Estimates from a network trained on simulations for materials that may not exist (not simulated directly)

[ML-DFT (r2SCAN)] Pd5Te2Ni2(510) surface (C2/m, No. 12): surface energy per unit area = 0.80 J/m^2
[ML-DFT (r2SCAN)] FeMn2NiC (P4/mmm, No. 123): shear elastic modulus = 77 GPa
[ML-DFT (r2SCAN)] ZnGeO3 (P21212, No. 18), neutral oxygen vacancy defect, O-rich chemical potentials: ΔEf = 4.20 eV
[ML-r2SCAN+rVV10] body-centered cubic Li(110) with a CsCl-type HoRh(110) overlayer (remark: this method failed a lab check): W_sep = 1.74 J/m^2